C4Rb4CuN2O4Re in P21/c by ML-r2SCAN + SOC -> r2SCAN band gap with spin-orbit coupling 2.5 eV
Mn2(SiN2)3 in C2/c by ML-r2SCAN -> C44 102 GPa